{"compound": "lutetium stannate", "space_group": "Fd-3m", "system": "Mg substitutional on Lu", "method": "ML-HSE06 hybrid DFT", "remark": "further charges may be stable", "(+/0) donor level above the valence band [eV]": 0.17}
{"compound": "AgAl11O17", "space_group": "Ama2", "system": "Gd on Ag's site", "method": "ML-r2SCAN with HSE06 band edges", "remark": "further charges may be stable; 4f levels left out", "(+/0) donor level above the valence band [eV]": 4.23}
{"compound": "MgHf2O5", "space_group": "Cmcm", "system": "O vacancy", "method": "ML-HSE06 hybrid DFT", "remark": "further charges may be stable", "(+/0) donor level above the valence band [eV]": 4.38}
{"compound": "Ta5V2P3O25", "space_group": "Pccn", "system": "Ti substitutional on Ta", "method": "ML-HSE06 hybrid DFT", "remark": "further charges may be stable", "(+/0) donor level above the valence band [eV]": 0.72}
{"compound": "MoSeS", "space_group": "P63mc", "system": "interstitial H", "method": "ML-r2SCAN+rVV10 with HSE06 band edges", "remark": "further charges may be stable", "(+/0) donor level above the valence band [eV]": 0.96}
{"compound": "SrMgGe", "space_group": "Pnma", "system": "Al on Mg's site", "method": "ML-r2SCAN with HSE06 band edges", "remark": "further charges may be stable", "(+/0) donor level above the valence band [eV]": 0.35}
{"compound": "barium tetratitanate", "space_group": "Pmmn", "system": "interstitial H", "method": "ML-r2SCAN with HSE06 band edges", "remark": "further charges may be stable", "(+/0) donor level above the valence band [eV]": 3.85}
{"compound": "Ga8SbAs7", "space_group": "F-43m", "system": "interstitial Sb", "method": "ML-r2SCAN with HSE06 band edges", "remark": "further charges may be stable", "(+/0) donor level above the valence band [eV]": 0.40}